Surrogate-model predictions for materials that may not exist (not calculations).

Calculations on amorphous Sn55In33Mg12 oxide with ML-r²SCAN+rVV10 (remark: a learned potential made the glass) yield a mass per unit volume of 6.42 g/cm³.
Calculations on AlAgSr3 [C2/m] with ML-DFT-r2SCAN yield a B_0 of 21.3 GPa.
Calculations on amorphous Ge13As10Te77 with ML-r²SCAN+D3 (remark: a learned potential made the glass) yield an estimated E_g (without band tails) of 0.94 eV.
Calculations on Sb (0001) in contact with HfSiO4 (100) (zircon type) with ML-r²SCAN+rVV10 with HSE06 band edges yield an n-type SBH of 2.67 eV.